To the reader: each result here is what a machine-learned model estimates the named functional would give, not a calculation or measurement. Some random noise has been added.

For Cu(001) on 4H-type SiC(11-20) with 0.19 ML of O trapped beneath the film (remark: not checked against measurements), surrogate r2SCAN gives the relaxed work of separation (cost per unit area of detaching the film, with the impurity on the more favourable face) as 2.7 J/m².
For Mn at an interstitial site at the interface of Si(111) with an overlayer of Yb3Ge5 (remark: an idealized interface), the energy of segregation (dopant at the optimal interface site minus dopant in the semiconductor) expected from surrogate r2SCAN is -1.00 eV.
Going by surrogate HSE06, the pairwise binding energy for Ca occupying one Si site paired with an extra F atom between lattice sites at nearest-neighbour distance in silicon (remark: all defects neutral) should be 1.78 eV.
Next is Os(0001) deposited over H at an areal density of 10.4 nm^-2 on Pt-ended delafossite-type PtCoO2(0001) (remark: not checked against measurements), where surrogate r2SCAN puts the work of separation (relaxed, with the impurity staying on whichever surface gives the lower energy) at about 2.6 J/m².
Applied to interstitial Ru and a single Sc interstitial side by side in Si2N2O (Cmc21), surrogate HSE06 gives the binding energy (separated minus paired, all defects neutral) as 2.0 eV.
What does surrogate r2SCAN give for the segregation energy (energy change on moving the dopant from inside the semiconductor to its most stable interface site) of interstitial Cu located at the Si(001)/Li boundary (remark: an idealized interface)? -0.6 eV.
